Estimated by a model fitted to DFT

{"formula": "WC(11-20)/Cr(110) interface", "xc": "ML-estimated r²SCAN+rVV10", "work of separation W_sep [J/m²]": 4.53}